Values estimated by a neural network for known or invented materials.

We ran ML-r²SCAN+rVV10 on V2Pd5Pt5 (space group C2/m) and found that its predicted energy band gap is 0.00 eV. We ran ML-r²SCANh on Fe2TeO5 (space group Pnma) and found that its ε_inf is 5.08. When Ag2LuGaO4 (space group Amm2) is calculated with ML-r2SCAN meta-GGA, the r2SCAN electronic dielectric constant is 5.02. We ran ML-r²SCAN+rVV10 with HSE06 band edges on the P6_3/mmc AlTi4N3 (0001)/P3_121 Te (10-10) interface (remark: this method failed a lab check) and found that its barrier height ΦBn is 0.31 eV. We ran ML-r²SCAN with HSE06 band edges on TaSi2 on SiGe(001) (remark: this method failed a lab check) and found that its barrier height ΦBn is 0.70 eV. When a (111)-oriented surface of CaCu2In (space group Fm-3m) is calculated with ML-RPBE, the RPBE adsorption energy of H is -0.35 eV. When the (111) surface of ScHfGe4 (space group Amm2) is calculated with ML-r2SCAN meta-GGA, the surface energy per unit area is 1.21 J/m2. When Sr6Ga3CoIr2 (space group Cm) is calculated with ML-r2SCAN meta-GGA, the shear modulus μ is 14.7 GPa. When Sc6P3SeW2 (space group R3) is calculated with ML-r2SCAN meta-GGA, the predicted energy band gap is 0.00 eV. When KTa0.25Nb0.75O3/K0.5Ag0.5NbO3 on KNbO3(001) is calculated with an ML model of a dielectric-dependent hybrid + SOC (remark: this method failed a lab check), the valence band offset of KTa0.25Nb0.75O3 with respect to K0.5Ag0.5NbO3 is -0.32 eV. We ran ML-HSE06 + SOC on an InxGa1−xAs (x = 0.6875)/Zn0.4375Cd0.3125Mg0.25Se heterostructure, pseudomorphic on InP(001) (remark: this method failed a lab check) and found that its conduction band offset of Zn0.4375Cd0.3125Mg0.25Se with respect to In0.6875Ga0.3125As is 0.59 eV. We ran ML-r²SCAN with HSE06's shift on amorphous Ta48Zr28Hf24 oxide (remark: a learned potential made the glass; this method failed a lab check) and found that its predicted Tauc bandgap Eg is 4.81 eV.